Estimates for ideal, clean interfaces

[ML-estimated r2SCAN+rVV10] Ni5Ge3(100)/hexagonal CdS(10-10) stack (remark: this method failed a lab check: work of separation): work of separation (WoS) = 1.5 J m⁻²
[ML-estimated r2SCAN+rVV10] KErTe2(0001)/Bi2Te2Se(0001) stack: work of separation (WoS) = 0.3 J m⁻²
[ML-estimated r2SCAN+rVV10] ZnO2H2(010)/Ba2PCl(0001) stack: work of separation (WoS) = 0.9 J m⁻²
[ML-estimated r2SCAN+rVV10] Ru(0001)/TiO2(112) (I4_1/amd) stack (remark: this method failed a lab check: work of separation): work of separation (WoS) = 1.2 J m⁻²
[ML-estimated r2SCAN+rVV10] Pm-3n Nb3Pt(111) on Fm-3m Co(100): work of separation (WoS) = 4.1 J m⁻²
[ML-estimated r2SCAN+rVV10] Ta4AlC3(0001)/TiSi2(010) (Cmcm) stack: work of separation (WoS) = 4.4 J m⁻²
[ML-estimated r2SCAN+rVV10] PtIn2(111)/Cr2AlC(0001) stack: work of separation (WoS) = 2.9 J m⁻²
[ML-estimated r2SCAN+rVV10] Pnnm Pd2B(010) on Pnma SrNbO3(100): work of separation (WoS) = 2.2 J m⁻²
[ML-estimated r2SCAN+rVV10] Ti3O(10-10)/Nb5Se4(100) stack: work of separation (WoS) = 2.1 J m⁻²
[ML-estimated r2SCAN+rVV10] Mg3Sb2(10-11)/CdTe(111)B stack: work of separation (WoS) = 0.8 J m⁻²
[ML-estimated r2SCAN+rVV10] Ir2Si(001)/Ta2AlC(0001) stack: work of separation (WoS) = 5.6 J m⁻²
[ML-estimated r2SCAN+rVV10] AlGaN2(010) [wurtzite (10-10)]/MgGeN2(100) stack: work of separation (WoS) = 3.8 J m⁻²
[ML-estimated r2SCAN+rVV10] Au(001) on Ti-ended Ti5Si3(10−11) (Mn5Si3 structure) (remark: this method has passed no lab check, and failed one on pairs that react): interfacial cleavage energy = 3.7 J m⁻²
[ML-estimated r2SCAN+rVV10] NaLuS2(10-14)/InS(100) stack: work of separation (WoS) = 0.5 J m⁻²
[ML-estimated r2SCAN+rVV10] Pd7Se4(110)/NaHoS2(0001) stack (remark: this method failed a lab check: work of separation): work of separation (WoS) = 0.8 J m⁻²
[ML-estimated r2SCAN+rVV10] WN(0001)/WC(11-20) stack: work of separation (WoS) = 6.9 J m⁻²
[ML-estimated r2SCAN+rVV10] CaWO4(112)/GeS(100) stack: work of separation (WoS) = 0.3 J m⁻²
[ML-estimated r2SCAN+rVV10] Zr5Si3(10-10)/Co2FeSi(100) stack: work of separation (WoS) = 4.4 J m⁻²
[ML-estimated r2SCAN+rVV10] Pd4S(001)/Nb3Al2C(100) stack: work of separation (WoS) = 5 J m⁻²
[ML-estimated r2SCAN+rVV10] LuMg(110)/WC(11-20) stack: work of separation (WoS) = 4.1 J m⁻²
[ML-estimated r2SCAN+rVV10] Zr3AlN(001)/Nb5Ge3(211) stack: work of separation (WoS) = 3.2 J m⁻²
[ML-estimated r2SCAN+rVV10] Bi2O2Se(103)/LaScO3(001) stack: work of separation (WoS) = 1.1 J m⁻²
[ML-estimated r2SCAN+rVV10] YIr2(111)/HoS(100) stack: work of separation (WoS) = 2.2 J m⁻²
[ML-estimated r2SCAN+rVV10] LuIr2(110)/Cu2GeS3(010) stack (remark: this method failed a lab check: work of separation): work of separation (WoS) = 2.7 J m⁻²